Values estimated by a neural network for known or invented materials:

ML-r²SCAN gives the (01-11) face of Ga2 O9 Sr3 Ta1 [P-3m1] a work function Φ of 5.56 eV. ML-r²SCAN gives Li2SnCrRe2B6P12 [Cm] a K0 of 129 GPa. ML-r²SCAN gives B16 Co1 W15 [C2] a K0 of 355 GPa. ML-r²SCAN with HSE06 band edges gives a Hᵢ center in Sn₃N₄ (tritin tetranitride) [Fd-3m] (remark: further charges may be stable) a (1+/0) thermodynamic transition level above the valence band edge of 1.60 eV. ML-r²SCAN predicts that the (100) surface of Sr2La3Sn4 [P21/c] has a surface energy per unit area of 0.71 J/m^2. ML-HSE predicts that Ag4 Bi2 Ge1 In2 Se9 [Pmn2₁] has an estimated band gap of 1.07 eV. ML-r²SCAN+rVV10 predicts that Br5 K2 N1 O1 Ru1 [Pnma] has an estimated band gap of 1.95 eV. ML-G0W0 with spin-orbit coupling gives Ag2 Ga1 Te4 Zr1 [I-4] an estimated band gap of 0.73 eV. ML-r²SCAN predicts that Ag1 S4 Ti1 Zr1 [Imm2] has an unscreened plasma frequency of 1.66 eV. ML-r²SCAN+rVV10 predicts that amorphous Zn36Ga13Se51 (remark: a learned potential made the glass) has a formation energy per atom (E_form) of -0.66 eV per atom. ML-r²SCAN gives Hg2 Mn1 S3 [Cmc2₁] an effective mass (holes) of 1.54 m₀. ML-r²SCAN with HSE06 band edges gives NiZn in contact with c-BN(110) (remark: this method failed a lab check) an n-SBH of 2.68 eV. ML-r²SCAN with HSE06 band edges predicts that MoB on GaN(0001) (remark: this method failed a lab check) has an n-SBH of 1.32 eV. ML-r²SCAN gives Au11 Cu33 Np4 Sr4 [C2/m] an enthalpy of formation of -0.19 eV per atom. ML-DD-RSH-CAM gives a Cl_O center in Ba1 Na6 O6 Sn2 [R-3] (remark: further charges may be stable) a (1+/0) thermodynamic transition level above the valence band edge of 2.77 eV. ML-r²SCAN gives a v_Cu⁰ center in Au3 Cu5 Ni2 Zn10 [R-3m] (in the copper-rich limit) a formation enthalpy of 0.31 eV. ML-r²SCAN+rVV10 with HSE06 band edges predicts that trigonal AgScSe₂(10-10) on top of cubic cesium hydride (100) has a valence band offset of AgScSe₂ with respect to CsH of -0.75 eV. ML-HSE06, on the structure from r²SCAN+U gives PbWO₄ (lead tungsten oxide) [P2/c] a high-frequency dielectric constant of 4.75. ML-r²SCAN gives the (01-15) face of Lu1 N2 Ta2 [R-3m] a work function Φ of 3.32 eV. ML-r²SCAN gives Fe3Nb on amorphous Al2O3 (remark: a learned potential made the glass) a work per unit area to separate the interface without relaxation of 2.43 J/m^2. ML-r²SCAN predicts that Cr5 Ga1 Te8 [Pbcn] (remark: without LO-TO splitting) has a highest Γ-point phonon frequency of 247 1/cm. ML-r²SCAN+U and HSE06 predicts that Ca1 O4 W2 [Pmmn] has a high-frequency dielectric constant of 5.53. ML-r²SCAN gives Ba2 O5 Sc2 [Pnma] an εs of 18.1. ML-r²SCAN+rVV10 predicts that Pnma Ca3SiO(100) on P4mm PbTiO3(100) (remark: this method failed a lab check) has a work of separation of 1.84 J/m^2.